Estimates from a network trained on simulations for real and hypothetical materials (not calculations)

* Na2AsO2(PO4) (Pnma): ML-r²SCAN (remark: without LO-TO splitting) top optical phonon 1203 cm⁻¹
* Co16Cr6Ge7 (No. 225): ML-r²SCAN (remark: without LO-TO splitting) top optical phonon 331 cm⁻¹
* ZnCoSiO4 (Pnma): ML-r²SCAN+U (remark: without LO-TO splitting) top optical phonon 986 cm⁻¹
* La2MgO4 (No. 62): ML-r²SCANh (remark: without LO-TO splitting) top optical phonon 720 cm⁻¹
* MnNbO6V (No. 11): ML-r²SCAN+U (remark: without LO-TO splitting) top optical phonon 905 cm⁻¹
* Gd2O5Sn (No. 63): ML-r²SCAN (remark: without LO-TO splitting) top optical phonon 681 cm⁻¹
* Na7Fe9O18 (P-1): ML-r²SCAN+U (remark: without LO-TO splitting) top optical phonon 655 cm⁻¹
* LaSi2 (No. 191): ML-r²SCAN (remark: without LO-TO splitting) top optical phonon 389 cm⁻¹